formula  space group  system  functional  remark  (+/0) thermodynamic transition level above the valence band edge [eV]
TeSe₂  R3̄m, No. 166  point defect Sb_Se  ML-DFT-HSE06  further charges may be stable  0.27
barium beryllium lead oxide Ba₂BePbO₄  P4bm, No. 100  point defect Ga_Be  ML-DD-RSH-CAM  further charges may be stable  3.33
lithium gallium tungsten oxide LiGaW₃O₈  P3m1, No. 156  point defect Ga_W  ML-DFT-HSE06  further charges may be stable  1.05
MgGa2SiAs4  I-42m  Al on Mg's site  ML-DFT-HSE06  further charges may be stable  1.59
barium yttrium oxide Ba₂Y₂O₅  C2/m, No. 12  point defect Zr_Y  ML-r2SCAN with HSE06 band edges  further charges may be stable  4.29
SrY2Si3O10  P-1  V on Y's site  ML-DFT-HSE06  further charges may be stable  2.13
Al₈SbP₇  F4̄3m, No. 216  point defect Sb_Al  ML-r2SCAN with HSE06 band edges  further charges may be stable  1.18
zinc orthostannate (Zn₂SnO₄)  P4₁22, No. 91  point defect F_O  ML-DFT-HSE06  further charges may be stable  3.29
mercury zinc sulfide Hg₃ZnS₄  P4̄3m, No. 215  point defect La_Hg  ML-DD-RSH-CAM  further charges may be stable  1.32
Ca3BiN  Pm-3m  Te on Bi's site  ML-DFT-HSE06  further charges may be stable  1.02
BaZn₂C₂O₇  Pmn2₁, No. 31  point defect Nd_Zn  ML-DFT-HSE06  further charges may be stable; 4f levels left out  4.52
KSb  P21/c  S on Sb's site  ML-DD-RSH-CAM  further charges may be stable  0.71